Estimated by a model fitted to DFT

Ru hopping between interstitial positions in monoclinic hafnium dioxide (4+ charge state) was studied in ML-r2SCAN, where its migration barrier equals 3.19 eV.
The complex formed by a K substitutional on Si and the F interstitial in 4H-carborundum was studied in ML-estimated HSE06, where its binding energy (positive if they attract) (K_Si(-1) + F_i(+1) → K_Si–F_i(0)) equals 2.44 eV.